Estimates, from a fitted model

# ML-estimated c-axis lattice constant [Å]; ML-estimated total thermal conductivity [W m⁻¹ K⁻¹]; ML-estimated elastic modulus [gigapascals]; ML-estimated Debye temperature [kelvin]
Yb(OsGa)6 [P6/mmm] = 6.00, 7.2, 218, 301
RbHf2V3O12 [R-3c] = 10.07, 3.13, 81, 338
Tm2Rh12Se7 [P-6] = 4.360, 2.22, 134, 261
Te2Cl2O5 [P-421c] = 6.82, 3.32, 39.9, 232
SrFAg1.08Bi0.92S3 [P4/nmm] = 13.00, 0.60, 58, 220
Cs3YbW3O12 [R3c] = 10.91, 1.59, 67, 246
YbY2ClO4 [P4/mmm] = 10.91, 3.67, 124, 367
Ba0.4Ca0.6TiO3 [P4mm] = 6.48, 3.62, 213, 505
KSnP [P4/nmm] = 11.18, 2.55, 46.2, 257
BaMnSeF [P4/nmm] = 10.50, 3.14, 70, 257
K2MnCrF7 [P3121] = 8.81, 1.65, 68, 384
Ba4Ta3AgO12 [P6_3mc] = 13.35, 1.42, 149, 331
Tb3CuGeSe7 [P6_3] = 5.61, 0.82, 78, 237
Re4Al [P4/nmm] = 5.39, 23.6, 357, 354
PtS0.68C1.32 [P6/mmm] = 5.78, 12.7, 92, 264
Fe0.4Ba0.6I2 [P-3m1] = 8.92, 0.64, 21.0, 121
TlSeCl6 [R-3] = 14.40, 0.67, 18.0, 150
Ba0.6Sr0.4SeO4 [I4_1/a] = 14.81, 2.24, 69, 321
Tl0.55Sr2Cu2.45O6 [I4/mmm] = 13.64, 2.21, 140, 389
Fe1.88Mn0.12N0.636C0.204 [P-31m] = 4.988, 5.2, 201, 443
CNZr2 [P6_3/mmc] = 11.79, 51, 417, 681
AlRuSi [P-62m] = 5.02, 17.4, 258, 492
Li2Mg3GeAs4 [P-3m1] = 8.08, 3.78, 71, 327
La0.6Y0.4Cu2 [P6/mmm] = 5.38, 22.8, 53, 204
Co0.87Fe0.13Sn [P6/mmm] = 7.11, 5.2, 176, 334
La2Cu9P7Pd3 [P-6] = 4.824, 12.0, 133, 311
HoB2Al2 [P4/mbm] = 5.24, 40.6, 211, 546
BiTe0.95Se0.05Cl [P6_3mc] = 13.26, 0.71, 30.3, 150
GdFe3(InO3)4 [R32] = 12.08, 4.18, 187, 459
Yb2Si5Se3 [P4/mnc] = 10.64, 3.39, 98, 296
Ti2Co3 [P4/nmm] = 11.11, 13.4, 178, 420
SmPt2In0.16Ge1.84 [P4/nmm] = 9.51, 10.1, 86, 204